Estimated by a model fitted to DFT

ML-predicted r2SCAN+rVV10 run on I4/mmm NbPd3(112) on P-6m2 TaN(11-20) finished: work of separation = 4.3 J/m^2
ML-predicted r2SCAN+rVV10 run on Pd(111)/N-terminated ε-TaN-structured TaN(11−21) (remark: this method has passed no lab check, and failed one on pairs that react) finished: work of separation = 3.1 J/m^2
ML-predicted r2SCAN+rVV10 run on Pm-3m NdHg(111) on R-3m PdCoO2(0001) finished: work of separation = 4 J/m^2
ML-predicted r2SCAN+rVV10 run on Pm-3n V3Si(100) on Fm-3m CdO(100) (remark: this method failed a lab check: work of separation) finished: work of separation = 2.6 J/m^2
ML-predicted r2SCAN+rVV10 run on Pt(111)/LiAlO2(100) (remark: this method failed a lab check: a work of adhesion's change between two substrates) finished: work of separation = 0.7 J/m^2
ML-predicted r2SCAN+rVV10 run on FePd(001)/SrBi2Ta2O9(100) interface (remark: this method failed a lab check: work of separation) finished: work of separation = 2.8 J/m^2
ML-predicted r2SCAN+rVV10 run on NbAu2(10-10)/Pb2O3(10-2) interface (remark: this method failed a lab check: work of separation) finished: work of separation = 3.7 J/m^2
ML-predicted r2SCAN+rVV10 run on P-62m Pt2Ge(10-11) on Im-3m Nb(100) finished: work of separation = 5 J/m^2